Estimated by a model fitted to DFT

compound, method, remark, result
R32 Ni3Se2(01-12)/Immm RbO(001), surrogate r2SCAN+rVV10, this method failed a lab check: work of separation, ideal work of separation (W_sep) 0.6 J m⁻²
Fm-3m Au(100) on Fd-3m Bi2Ru2O7(100), surrogate r2SCAN+rVV10, -, ideal work of separation (W_sep) 1.3 J m⁻²
Pm-3m MgAg(111)/P2_1 Te2O5(100), surrogate r2SCAN+rVV10, this method failed a lab check: work of separation, ideal work of separation (W_sep) 3.6 J m⁻²
Im-3m Ta(110) on Pm-3m LaPd3(111), surrogate r2SCAN+rVV10, -, ideal work of separation (W_sep) 3.5 J m⁻²
R-3m As(0001) on I41/a CaMoO4(112), surrogate r2SCAN+rVV10, this method failed a lab check: work of separation, ideal work of separation (W_sep) 0.4 J m⁻²
Fm-3m Cs2TeCl6(110)/P4_2/mmc PtS(101), surrogate r2SCAN+rVV10, -, ideal work of separation (W_sep) 0.3 J m⁻²
P6_222 NbSi2(10-10)/P4_2/mnm Bi2MgO6(100), surrogate r2SCAN+rVV10, this method failed a lab check: work of separation, ideal work of separation (W_sep) 4.6 J m⁻²
P42/mmc PtS(100) on R-3m RbTmS2(0001), surrogate r2SCAN+rVV10, -, ideal work of separation (W_sep) 0.8 J m⁻²
Cmcm HfGe2(021) on P63/m Nb3S4(10-10), surrogate r2SCAN+rVV10, -, ideal work of separation (W_sep) 1.7 J m⁻²
Fm-3m CoSi2(110) on I-42d CuGaS2(110), surrogate r2SCAN+rVV10, this method failed a lab check: work of separation, ideal work of separation (W_sep) 1.6 J m⁻²
P4/mmm CoPt(101)/I-42m Cu2ZnSiTe4(110), surrogate r2SCAN+rVV10, this method failed a lab check: work of separation, ideal work of separation (W_sep) 1.5 J m⁻²
C2/c MgGeO3(110)/F-43m AlP(110), surrogate r2SCAN+rVV10, -, ideal work of separation (W_sep) 0.7 J m⁻²
P-6m2 WC(10-11)/Pm-3m SrHg(111), surrogate r2SCAN+rVV10, -, ideal work of separation (W_sep) 1.9 J m⁻²
Fd-3m YIr2(111)/Pm-3m TbMg(100), surrogate r2SCAN+rVV10, -, ideal work of separation (W_sep) 3.4 J m⁻²
Cmce CoGe2(110)/Fm-3m Cs2GeF6(111), surrogate r2SCAN+rVV10, this method failed a lab check: work of separation, ideal work of separation (W_sep) 0.4 J m⁻²
C2/m ZnV2O6(10-1)/P2_13 RuSi(110), surrogate r2SCAN+rVV10, -, ideal work of separation (W_sep) 1.4 J m⁻²
Pm-3m FeNi3(110)/P4/mmm CuAu(110), surrogate r2SCAN+rVV10, -, ideal work of separation (W_sep) 3.2 J m⁻²
Pbca PdSe2(001)/Pn-3m Cu2O(110), surrogate r2SCAN+rVV10, -, ideal work of separation (W_sep) 1 J m⁻²
P21/c MoO2(010) on I4/mmm Sr3Ti2O7(001), surrogate r2SCAN+rVV10, this method failed a lab check: work of separation, ideal work of separation (W_sep) 1 J m⁻²
P6_3/mmc Nb2AlC(0001)/F-43m GaP(110), surrogate r2SCAN+rVV10, this method failed a lab check: work of separation, ideal work of separation (W_sep) 3.4 J m⁻²
Ta(110) on GeO2(101) (rutile structure), surrogate r2SCAN+rVV10, this method failed a lab check: a work of adhesion's change between two substrates, separation work 5 J m⁻²
R32 Ni3S2(10-11)/Fd-3m Ge(100), surrogate r2SCAN+rVV10, this method failed a lab check: work of separation, ideal work of separation (W_sep) 1.6 J m⁻²
P6_3/mmc Cd(10-10)/P6_3mc BeO(10-10), surrogate r2SCAN+rVV10, this method failed a lab check: work of separation, ideal work of separation (W_sep) 0.5 J m⁻²
P-3m1 PdTe2(0001)/R3m MoS2(0001), surrogate r2SCAN+rVV10, this method failed a lab check: work of separation, ideal work of separation (W_sep) 0.3 J m⁻²
Fddd TiSi2(001)/P6_3/mmc Ta2GaC(0001), surrogate r2SCAN+rVV10, -, ideal work of separation (W_sep) 4.7 J m⁻²
Ag(111) on B-ended ScB2(11−21) (aluminium diboride structure), surrogate r2SCAN+rVV10, "this method has passed no lab check, and failed one on pairs that react", separation work 2.3 J m⁻²
I4_1/a CaZnF4(001)/Fm-3m CaO(100), surrogate r2SCAN+rVV10, -, ideal work of separation (W_sep) 1 J m⁻²
V-ended SrVO3(001)/Ce(111) interface, surrogate r2SCAN+rVV10, "this method has passed no lab check, and failed one on pairs that react", separation work 3 J m⁻²
Pm-3m PrCd(111)/Fm-3m CaF2(110), surrogate r2SCAN+rVV10, this method failed a lab check: work of separation, ideal work of separation (W_sep) 0.8 J m⁻²
P6_3/mmc Sr(0001)/P6/mmm YGa2(10-11), surrogate r2SCAN+rVV10, -, ideal work of separation (W_sep) 1.6 J m⁻²
Pnma NiGe(001)/Pm-3m LaMg(100), surrogate r2SCAN+rVV10, -, ideal work of separation (W_sep) 2.9 J m⁻²
I4/mcm W2B(101)/Fd-3m SrPd2(100), surrogate r2SCAN+rVV10, -, ideal work of separation (W_sep) 3.2 J m⁻²